Surrogate-model predictions

{"formula": "Immm Nb3B4(001) on Pnma SrZnO2(101)", "xc": "ML-r2SCAN+rVV10", "remark": "this method failed a lab check: work of separation", "work of interfacial separation [J m⁻²]": 2.66}
{"formula": "GaN(10-10) [P6_3mc]/ZnSiN2(010) [Pna2_1] stack", "xc": "ML-r2SCAN+rVV10", "work of interfacial separation [J m⁻²]": 2.15}
{"formula": "I41/a BaMoO4(001) on I4mm Pb2ZrTiO6(100) [perovskite (110)]", "xc": "ML-r2SCAN+rVV10", "work of interfacial separation [J m⁻²]": 0.94}
{"formula": "I4/m Nb5Te4(110) on I4/mcm Nb5Ge3(211)", "xc": "ML-r2SCAN+rVV10", "work of interfacial separation [J m⁻²]": 1.61}
{"formula": "V2C(110) [Pbcn]/IrO2(100) [P4_2/mnm] stack", "xc": "ML-r2SCAN+rVV10", "work of interfacial separation [J m⁻²]": 5.95}
{"formula": "ScPt(110) [Pm-3m]/TiAlN2(110) [P4/mmm] [rock salt (100)] stack", "xc": "ML-r2SCAN+rVV10", "work of interfacial separation [J m⁻²]": 1.7}
{"formula": "K(110) on TiO2(001) (brookite structure)", "xc": "ML-r2SCAN+rVV10", "remark": "this method failed a lab check: a work of adhesion's change between two substrates", "work of separation (WoS) [J m⁻²]": 1.01}
{"formula": "MnAl(001) [P4/mmm]/KHoS2(10-14) [R-3m] stack", "xc": "ML-r2SCAN+rVV10", "remark": "this method failed a lab check: work of separation", "work of interfacial separation [J m⁻²]": 1.49}
{"formula": "Ni2Si(001) [Pnma]/Hf2Ge(211) [I4/mcm] stack", "xc": "ML-r2SCAN+rVV10", "work of interfacial separation [J m⁻²]": 3.82}
{"formula": "Sn(110) [I4_1/amd]/LiTl(100) [Pm-3m] stack", "xc": "ML-r2SCAN+rVV10", "work of interfacial separation [J m⁻²]": 1.24}
{"formula": "Ti3O(0001) [P-31c]/AuSn4(001) [Ccce] stack", "xc": "ML-r2SCAN+rVV10", "work of interfacial separation [J m⁻²]": 2.81}
{"formula": "Ni3B(010) [Pnma]/Ti6O(0001) [P-31c] stack", "xc": "ML-r2SCAN+rVV10", "work of interfacial separation [J m⁻²]": 5.72}
{"formula": "Na(110)/Bi2O3(−101) stack", "xc": "ML-r2SCAN+rVV10", "remark": "this method failed a lab check: a work of adhesion's change between two substrates", "work of separation (WoS) [J m⁻²]": 0.77}
{"formula": "SrGa4(101) [I4/mmm]/YSi2(001) [I4_1/amd] stack", "xc": "ML-r2SCAN+rVV10", "work of interfacial separation [J m⁻²]": 1.68}
{"formula": "PdCu3(100) [Pm-3m]/Pd4Se(110) [P-42_1c] stack", "xc": "ML-r2SCAN+rVV10", "work of interfacial separation [J m⁻²]": 3.35}
{"formula": "Al2O3(0001) [R-3c]/ZnF2(101) [P4_2/mnm] stack", "xc": "ML-r2SCAN+rVV10", "work of interfacial separation [J m⁻²]": 1.2}